P4̄m2 Ga₂AsP (100) [zincblende (110)] with a Cm B₄C (010) overlayer, fit 2 was studied in ML-r2SCAN+rVV10 with HSE06 band edges, where its valence offset (film less substrate) equals -0.92 eV.
F4̄3m InAs (100) with a Pnma MgB₄ (101) overlayer was studied in ML-r2SCAN+rVV10 with HSE06 band edges, where its valence offset (film less substrate) equals 0.79 eV.
Within ML-r2SCAN+rVV10 with HSE06 band edges, P3̄m1 CaI₂ (0001) with a Fm3̄m LuN (100) overlayer is found to have a valence offset (film less substrate) of 3.26 eV.
R3̄c LaAlO₃ (112̄0) with a Pbcm CaNb₂O₄ (100) overlayer was studied in ML-r2SCAN+rVV10 with HSE06 band edges, where its valence offset (film less substrate) equals 4.01 eV.
Within ML-r2SCAN+rVV10 with HSE06 band edges, Pm3̄m BaSnO₃ (100) with a Pca2₁ PtGeSe (010) overlayer is found to have a valence offset (film less substrate) of 0.66 eV.
Within ML-r2SCAN+rVV10 with HSE06 band edges, Cmc21 SrBi2Ta2O9(100) on Immm LiC(011) is found to have a valence offset (film less substrate) of -0.34 eV.
Pnma CaTiO3(001) on Pnma YScO3(110) was studied in ML-r2SCAN+rVV10 with HSE06 band edges, where its valence offset (film less substrate) equals -0.34 eV.
Within ML-r2SCAN+rVV10 with HSE06 band edges, F4̄3m ZnS (100) with a Cmc2₁ Ca₃Ti₂O₇ (110) overlayer is found to have a valence offset (film less substrate) of -1.64 eV.
Within ML-r2SCAN+rVV10 with HSE06 band edges, R3̄c GaF₃ (011̄2) with a P4₂/mnm SnO₂ (100) overlayer is found to have a valence offset (film less substrate) of 2.20 eV.
Within ML-r2SCAN+rVV10 with HSE06 band edges, I-42d CaGeN2(001) on I-4 Cu2ZnSnS4(100) is found to have a valence offset (film less substrate) of -1.14 eV.
P-3m1 CaMg2As2(0001) on Pnnm CaCl2(110) was studied in ML-r2SCAN+rVV10 with HSE06 band edges, where its valence offset (film less substrate) equals 4.43 eV.
R3̄m RbSmSe₂ (0001) with a Fm3̄m Xe (100) overlayer was studied in ML-r2SCAN+rVV10 with HSE06 band edges (remark: 4f levels left out), where its valence offset (film less substrate) equals -5.67 eV.